Within ML-r2SCAN+rVV10, R-3m LiPb(10-11) on I4/mmm Ca4P2O(001), fit 2 (remark: this method failed a lab check) is found to have a work of separation W_sep of 0.8 J/m².
Within ML-r2SCAN+rVV10, the F-43m ZnSe(100)/Pnma Sr3SiO(100) interface (remark: this method failed a lab check) is found to have a work of separation W_sep of 1.6 J/m².